Machine-learning estimates, not calculations

At the ML-r2SCAN+rVV10 level, P4/mmm CuAu(001) on Pm-3m TiTc(110) shows a separation work of 3.92 J/m². At the ML-r2SCAN+rVV10 level, P63/mmc Ta3AlC2(0001) on Pnnm InS(101) (remark: this method failed a lab check: work of separation) shows a separation work of 3.02 J/m². At the ML-r2SCAN+rVV10 level, CrB-type NiB(110)/A15 Cr3Si(100) shows a separation work of 4.39 J/m². According to ML-r2SCAN+rVV10, trigonal Co2AlSi2(11-20)/cubic CeO2(110) (remark: this method failed a lab check: work of separation) has a separation work of 1.68 J/m². At the ML-r2SCAN+rVV10 level, P6/mmm TaB2(0001) on P-31m SrSb2O6(11-20) (remark: this method failed a lab check: work of separation) shows a separation work of 4.27 J/m². At the ML-r2SCAN+rVV10 level, P42/mnm SnO2(100) on Fm-3m Na2S(111) shows a separation work of 0.56 J/m². At the ML-r2SCAN+rVV10 level, I4/mmm TiAl3(112) on R-3c GaF3(01-12) (remark: this method failed a lab check: work of separation) shows a separation work of 1.02 J/m². According to ML-r2SCAN+rVV10, tetragonal CuGaS2(101)/cubic Si(110) has a separation work of 1.54 J/m². At the ML-r2SCAN+rVV10 level, cubic AuZn(110)/rhombohedral LaAlO3(10-14) (remark: this method failed a lab check: work of separation) shows a separation work of 1.37 J/m². At the ML-r2SCAN+rVV10 level, Pm-3m TmTl(111) on Pm-3m Cu3Au(111) shows a separation work of 2.43 J/m². According to ML-r2SCAN+rVV10, P-421c Pd4S(100) on P63/mmc Nb2GaC(0001) has a separation work of 4.9 J/m². At the ML-r2SCAN+rVV10 level, NaTl-type LiGa(110)/tetragonal Sn(100) shows a separation work of 1.06 J/m².